# Properties predicted by machine learning for materials that may not exist (not calculations)

| Formula | Space group | Theory | Enthalpy of formation [eV/atom] |
|---|---|---|---|
| Al1 P2 Rb1 Si7 | P21/m, #11 | ML-HSE06 | -0.20 |